1. AlGaN2 (000-1)–ZrH interface: ML-r²SCAN with HSE06 band edges (remark: this method failed a lab check) n-type SBH 1.45 eV